Estimates from a network trained on simulations for real and hypothetical materials (not first-principles results).

We ran ML-r2SCAN meta-GGA on AgMg4Y [Pmma] and found that its rms Fermi velocity is 5.20 ×10⁵ m/s. When Sc2AgIn8 [C2/m] is calculated with ML-r2SCAN meta-GGA, the rms Fermi velocity is 6.30 ×10⁵ m/s. When RhMgB [P6222] is calculated with ML-r2SCAN meta-GGA, the rms Fermi velocity is 3.27 ×10⁵ m/s. We ran ML-r2SCAN+rVV10 on GaPd2Y6 [P-4] and found that its rms Fermi velocity is 1.57 ×10⁵ m/s. We ran ML-r2SCAN meta-GGA on Mg5VMn4 [P4/mmm] and found that its rms Fermi velocity is 4.03 ×10⁵ m/s. We ran ML-r2SCAN meta-GGA on Na3Hg15Te6Pd8 [Fm-3m] and found that its rms Fermi velocity is 5.06 ×10⁵ m/s. We ran ML-r2SCAN meta-GGA on Cs2Zr14Sn7Pt7Au [Pmmm] and found that its rms Fermi velocity is 3.23 ×10⁵ m/s. When Na3Pd2Mg4 [P-6] is calculated with ML-r2SCAN meta-GGA, the rms Fermi velocity is 7.71 ×10⁵ m/s. We ran ML-r2SCAN meta-GGA on RuFe4Pt [P-1] and found that its rms Fermi velocity is 3.60 ×10⁵ m/s. When Fe5Mn5Ca3Ba2P10 [R3m] is calculated with ML-r2SCAN meta-GGA, the rms Fermi velocity is 1.93 ×10⁵ m/s. When CuCo4N [C2/c] is calculated with ML-r2SCAN meta-GGA, the rms Fermi velocity is 2.11 ×10⁵ m/s. We ran ML-r2SCAN meta-GGA on AgIn4Zr [Pmma] and found that its rms Fermi velocity is 6.03 ×10⁵ m/s. When Ti3RhV12 [Pmmm] is calculated with ML-r2SCAN meta-GGA, the rms Fermi velocity is 2.04 ×10⁵ m/s. When Fe3PtSb [Pm-3m] is calculated with ML-r2SCAN meta-GGA, the rms Fermi velocity is 4.45 ×10⁵ m/s. We ran ML-r2SCAN+rVV10 on Sn3SbTe2 [C2/c] and found that its rms Fermi velocity is 7.42 ×10⁵ m/s. We ran ML-r2SCAN meta-GGA on ZrMg2O3 [Pnma] and found that its rms Fermi velocity is 5.12 ×10⁵ m/s. We ran ML-r2SCAN meta-GGA on Co10Mn4VGe5 [R-3m] and found that its rms Fermi velocity is 3.74 ×10⁵ m/s. When Zr6Hf3As [Cmc21] is calculated with ML-r2SCAN meta-GGA, the rms Fermi velocity is 2.40 ×10⁵ m/s. We ran ML-r2SCAN meta-GGA on Sn3Mg9Ca [C2/m] and found that its rms Fermi velocity is 6.62 ×10⁵ m/s. When Bi4Ca2Ba3 [C2/m] is calculated with ML-r2SCAN+rVV10, the rms Fermi velocity is 2.63 ×10⁵ m/s. When CrTa2H2 [Cm] is calculated with ML-r2SCAN meta-GGA, the rms Fermi velocity is 3.37 ×10⁵ m/s. We ran ML-r2SCAN meta-GGA on PdTiHf6 [I4/mmm] and found that its rms Fermi velocity is 2.75 ×10⁵ m/s. When W4NbMo5 [P4/mmm] is calculated with ML-r2SCAN meta-GGA, the rms Fermi velocity is 7.82 ×10⁵ m/s. When Sc2YSiB [P4/mmm] is calculated with ML-r2SCAN meta-GGA, the rms Fermi velocity is 3.01 ×10⁵ m/s.